Machine-learning estimates, not calculations

{"formula": "Fm-3m PbSe(110) on Fm-3m PbS(100)", "xc": "estimated r2SCAN+rVV10", "work of separation [J/m²]": 0.46}
{"formula": "hexagonal Re(101̄1)/monoclinic Nb₂O₅(100) junction", "xc": "estimated r2SCAN+rVV10", "remark": "this method failed a lab check: work of separation", "work of separation [J/m²]": 2.1}
{"formula": "tetragonal Sn(101)/cubic TbZn(110) junction", "xc": "estimated r2SCAN+rVV10", "work of separation [J/m²]": 1.92}
{"formula": "Ga(010) on Zr-ended Zr2SnC(0001) (211 MAX structure)", "xc": "estimated r2SCAN+rVV10", "remark": "this method has passed no lab check, and failed one on pairs that react", "work of separation [J/m²]": 3.56}
{"formula": "orthorhombic YGe(111)/orthorhombic PtGe₂(010) junction", "xc": "estimated r2SCAN+rVV10", "work of separation [J/m²]": 2}
{"formula": "tetragonal Cs₂HgO₂(001)/cubic BeTe(110) junction", "xc": "estimated r2SCAN+rVV10", "work of separation [J/m²]": 0.22}
{"formula": "hexagonal ThNi₂(0001)/cubic PbF₂(111) junction", "xc": "estimated r2SCAN+rVV10", "remark": "this method failed a lab check: work of separation", "work of separation [J/m²]": 1.32}
{"formula": "P63/mcm Hf5Ge3(10-10) on P63/mmc MoS2(0001)", "xc": "estimated r2SCAN+rVV10", "remark": "this method failed a lab check: work of separation", "work of separation [J/m²]": 1.91}
{"formula": "P63/mmc Zr3Al3C5(0001) on R32 Ni3Se2(10-11)", "xc": "estimated r2SCAN+rVV10", "work of separation [J/m²]": 2.01}
{"formula": "Fm-3m BaSe(100) on Pnma PbCl2(100)", "xc": "estimated r2SCAN+rVV10", "work of separation [J/m²]": 0.36}
{"formula": "hexagonal Hf₅Ge₃(101̄0)/cubic Nb(110) junction", "xc": "estimated r2SCAN+rVV10", "work of separation [J/m²]": 4.47}
{"formula": "tetragonal NbGa₃(001)/tetragonal Ta₂B(101) junction", "xc": "estimated r2SCAN+rVV10", "work of separation [J/m²]": 3.97}
{"formula": "cubic TiRe(100)/tetragonal SnO₂(100) junction", "xc": "estimated r2SCAN+rVV10", "remark": "this method failed a lab check: work of separation", "work of separation [J/m²]": 4.25}
{"formula": "orthorhombic YSi(111)/orthorhombic ThSe₂(100) junction", "xc": "estimated r2SCAN+rVV10", "remark": "this method failed a lab check: work of separation", "work of separation [J/m²]": 0.98}
{"formula": "NiAl(110)/NbO(110) stack", "xc": "estimated r2SCAN+rVV10", "remark": "this method has passed no lab check, and failed one on pairs that react", "work of separation [J/m²]": 2.75}
{"formula": "tetragonal Mo₂N(100)/orthorhombic LaRh(001) junction", "xc": "estimated r2SCAN+rVV10", "work of separation [J/m²]": 2.72}
{"formula": "orthorhombic CsCuO(110)/tetragonal HgCdTe₂(100) [zincblende (110)] junction", "xc": "estimated r2SCAN+rVV10", "work of separation [J/m²]": 0.26}
{"formula": "hexagonal Ta₂AlC(0001)/trigonal BaMg₂P₂(101̄1) junction", "xc": "estimated r2SCAN+rVV10", "remark": "this method failed a lab check: work of separation", "work of separation [J/m²]": 1.88}
{"formula": "orthorhombic CuSe₂(101)/monoclinic TiO(201̄) junction", "xc": "estimated r2SCAN+rVV10", "work of separation [J/m²]": 2.83}
{"formula": "cubic Nb(110)/cubic NdPt₂(110) junction", "xc": "estimated r2SCAN+rVV10", "work of separation [J/m²]": 3.85}
{"formula": "cubic Au(100)/cubic AlSb(100) junction", "xc": "estimated r2SCAN+rVV10", "remark": "this method failed a lab check: work of separation", "work of separation [J/m²]": 1.85}
{"formula": "I-42d SiO2(110) on Fm-3m PbF2(111)", "xc": "estimated r2SCAN+rVV10", "work of separation [J/m²]": 1.96}
{"formula": "hexagonal YCo₅(0001)/trigonal TiSe₂(0001) junction", "xc": "estimated r2SCAN+rVV10", "work of separation [J/m²]": 1.75}
{"formula": "monoclinic CoGe(001)/cubic Ti₂C(111) junction", "xc": "estimated r2SCAN+rVV10", "work of separation [J/m²]": 4.49}